Estimates for ideal, clean interfaces

Crystal & Functional & Remark & Result \\
\hline
monoclinic HfS$_3$(001)/cubic TiNiSn(110) & ML-predicted r2SCAN+rVV10 & - & work of separation (WoS) 1.49 J/m^2 \\
tetragonal Ca$_2$ZnN$_2$(110)/orthorhombic CaSO$_4$(001) & ML-predicted r2SCAN+rVV10 & - & work of separation (WoS) 0.61 J/m^2 \\
β′-NbRu(101)/orthorhombic ThSe$_2$(100) & ML-predicted r2SCAN+rVV10 & this method failed a lab check: work of separation & work of separation (WoS) 1.83 J/m^2 \\
cubic TbNiSb(100)/trigonal Er$_2$O$_2$Se(0001) & ML-predicted r2SCAN+rVV10 & - & work of separation (WoS) 1.38 J/m^2 \\
TiAl(101)/ReB$_2$(10$\bar{1}$0) & ML-predicted r2SCAN+rVV10 & this method has passed no lab check, and failed one on pairs that react & interfacial cleavage energy 5.27 J/m^2 \\
P21/c SrBiO3(010) on F-43m BAs(110) & ML-predicted r2SCAN+rVV10 & - & work of separation (WoS) 2.33 J/m^2 \\
tetragonal PdHg(101)/rutile RuO$_2$(110) & ML-predicted r2SCAN+rVV10 & - & work of separation (WoS) 1.24 J/m^2 \\
face-centered cubic Ag(100)/cubic PbTiO$_3$(100) & ML-predicted r2SCAN+rVV10 & this method failed a lab check: work of separation & work of separation (WoS) 1.06 J/m^2 \\
AlB2-type YSi$_2$(10$\bar{1}$0)/orthorhombic Cu$_2$GeTe$_3$(010) & ML-predicted r2SCAN+rVV10 & - & work of separation (WoS) 0.87 J/m^2 \\
P4/mmm TiAl(101) on Fd-3m CoCr2O4(111) & ML-predicted r2SCAN+rVV10 & this method failed a lab check: work of separation & work of separation (WoS) 3.04 J/m^2 \\
cubic SnTe(111)/cubic HfO$_2$(110) & ML-predicted r2SCAN+rVV10 & - & work of separation (WoS) 0.6 J/m^2 \\
cubic ScB$_{12}$(100)/hexagonal TiB$_2$(0001) & ML-predicted r2SCAN+rVV10 & - & work of separation (WoS) 5.82 J/m^2 \\
I41/amd Sn(110) on Cmcm TiSi2(021) & ML-predicted r2SCAN+rVV10 & - & work of separation (WoS) 1.52 J/m^2 \\
hexagonal Mg(0001)/perovskite NdRhO$_3$(100) & ML-predicted r2SCAN+rVV10 & this method failed a lab check: work of separation & work of separation (WoS) 3.11 J/m^2 \\
cubic HfB$_{12}$(100)/tetragonal K$_2$PdCl$_4$(001) & ML-predicted r2SCAN+rVV10 & this method failed a lab check: work of separation & work of separation (WoS) 0.26 J/m^2 \\
trigonal Co$_2$AlSi$_2$(11$\bar{2}$0)/rhombohedral RbLaSe$_2$(10$\bar{1}$4) & ML-predicted r2SCAN+rVV10 & this method failed a lab check: work of separation & work of separation (WoS) 0.82 J/m^2 \\